Surrogate-model predictions

Pnma Cr3C2(001) on I41/amd TiO2(112) by surrogate r²SCAN+rVV10 (remark: this method failed a lab check: work of separation) → work of separation 2.29 J/m²